According to ML-r²SCAN, SnTiO3 (tin titanium oxide) (No. 160) has an electron polaron effective mass of 4.1 m_0.
At the ML-r²SCAN+rVV10 level, C2H9ClFeN3O3S (No. 2) shows a density of 1.95 g cm⁻³.
According to ML-r²SCAN, InSeF (No. 166) has a band strength A of the most intense IR absorption of 443 km/mol.
According to ML-r²SCAN, Sr3Nb2Ni5S2 (strontium niobium nickel sulfide) (No. 164) has a minimum plasma energy ħω_p of 0.72 eV.
According to ML-r²SCAN+rVV10, the Ca-La-Y-Ir compound Ca16La7YIr8 (No. 160) has a reflectivity at 650 nm of 50.4 %.
According to ML-r²SCAN, the Cu-Co-Au compound Cu2CoAu3 (No. 166) has a saturation magnetisation μ_0M_s of 0.004 T.
According to ML-r²SCAN, antiperovskite Er3AlC has an RMS Fermi velocity of 2.70 ×10⁵ m/s.
At the ML-HSE level, PdPtS2 (palladium platinum sulfide) (No. 98) shows a volume per atom of 18.9 Å³/atom.